Learned estimates of DFT results

formula, functional, density (d) [g cm⁻³]
amorphous Sb84Sr16 oxynitride with 23% N, an ML model of a learned potential, 5.0
amorphous Ge19Si6Se75, an ML model of a learned potential, 3.7
amorphous S58Al36Y6 oxynitride with 18% N, an ML model of a learned potential, 3.1
Si₃₀La₆.₉Sr₁.₅O₄₀.₆N₂₀.₉ glass, an ML model of a learned potential, 3.5
Te₃S₂ glass, an ML model of a learned potential, 4.8
"silicon-selenium-sulfur glass (9 at.% Si, 28 at.% Se and 63 at.% S)", an ML model of a learned potential, 2.5
"arsenic-antimony-selenium glass (32 at.% As, 26 at.% Sb and 42 at.% Se)", an ML model of a learned potential, 4.9
"germanium-arsenic-tellurium-sulfur glass (17 at.% Ge, 35 at.% As, 41 at.% Te and 7 at.% S)", an ML model of a learned potential, 4.9
"germanium-arsenic-antimony-selenium glass (30 at.% Ge, 12 at.% As, 13 at.% Sb and 45 at.% Se)", an ML model of a learned potential, 4.8
amorphous S75Y25 oxynitride with 37% N, an ML model of a learned potential, 3.7
amorphous Ge30Al17Sb3S26Te24, an ML model of a learned potential, 4.1
"germanium-silicon-arsenic-antimony glass (14 at.% Ge, 12 at.% Si, 3 at.% As and 71 at.% Sb)", an ML model of a learned potential, 5.4
Al₂₇.₁Si₁₄O₃₉.₅N₁₉.₄ glass, an ML model of a learned potential, 2.9
Si₂₇.₃Mg₇.₂Al₁.₄O₆₄ glass, an ML model of a learned potential, 2.3
Si₂₂.₅Mg₉.₇Y₃Sc₂.₂O₆₂.₅ glass, an ML model of a learned potential, 2.8
Al₂₃.₂Si₁₃.₁Y₁.₁O₆₂.₆ glass, an ML model of a learned potential, 2.7
amorphous Sb6Se74Ga20, an ML model of a learned potential, 4.6
amorphous Si51Y29Sr20 oxynitride with 35% N, an ML model of a learned potential, 3.9
"gallium-arsenic-sulfur glass (8 at.% Ga, 25 at.% As and 67 at.% S)", an ML model of a learned potential, 2.9
amorphous Sn oxynitride with 12% N, an ML model of a learned potential, 4.9
"gallium-silicon-tellurium-selenium-sulfur glass (13 at.% Ga, 13 at.% Si, 25 at.% Te, 13 at.% Se and 36 at.% S)", an ML model of a learned potential, 3.7
"germanium-silicon-selenium-sulfur glass (26 at.% Ge, 6 at.% Si, 37 at.% Se and 31 at.% S)", an ML model of a learned potential, 3.1
"germanium-arsenic-antimony-tellurium glass (17 at.% Ge, 18 at.% As, 23 at.% Sb and 42 at.% Te)", an ML model of a learned potential, 5.6
"germanium-antimony-tellurium-sulfur glass (18 at.% Ge, 4 at.% Sb, 38 at.% Te and 40 at.% S)", an ML model of a learned potential, 4.1